# Estimates from a network trained on simulations for real and hypothetical materials

With ML-r²SCAN, we obtain for an ErS/Si(001) stack, with Sc segregated at the interface a specific interfacial energy of 0.40 J/m2.